Machine-learning estimates, not calculations

| Compound | Symmetry | System | Theory | Remark | Result |
|---|---|---|---|---|---|
| monoclinic HfO2 | - | nearest-neighbor pair of a K_i interstitial and C replacing an O atom | surrogate HSE06 | shallow levels aren't counted | +7/+5 charge-state transition energy above the VBM 1.79 eV |
| 4H-SiC | - | Mn interstitial adjacent to a single Ga atom replacing Si | surrogate HSE06 | - | complex binding energy for total charge 0 0.85 eV |
| α-Al2O3 | - | complex of La substituting for Al and the Cu interstitial at nearest-neighbour separation | estimated HSE06 | shallow levels aren't counted | (+2/+1) level measured from the valence band maximum 2.81 eV |
| monoclinic ZrO2 | P21/c | Cl substituting for O adjacent to P substituting for Zr | surrogate HSE06 | - | pair binding energy (Cl_O(+1) + P_Zr(-1) → Cl_O–P_Zr(0)) 1.24 eV |
| hexagonal GaN | - | Lu at a site normally held by Ga and the Nb-on-Ga substitution on neighbouring sites | estimated HSE06 | - | binding energy (positive if they attract) (Lu_Ga(0) + Nb_Ga(0) → Lu_Ga–Nb_Ga(0)) 0.23 eV |